monoclinic Ni₈SiB₂ (100) surface [C2/m, monoclinic] | ML-r²SCAN | vacuum work function 4.8 eV
monoclinic Sn₄Ni₅ [C2/m, monoclinic] | ML-r²SCAN | plasma frequency 4.5 eV